F3 O1 Rb1 Si1 (P2₁/c) by ML-HSE06 → predicted energy gap including spin-orbit interaction 8.07 eV